{"compound": "YVCo2Sb2", "space_group": "Pmn21", "method": "ML-DFT-r2SCAN", "conduction-band effective mass [m₀]": 2.11}